# Predictions of a model fitted to DFT (not calculations)

[ML-r2SCAN+rVV10] MoC(10-10) [P-6m2] on top of CoSi(110) [P213] (remark: this method failed a lab check): W_sep = 3.8 J/m2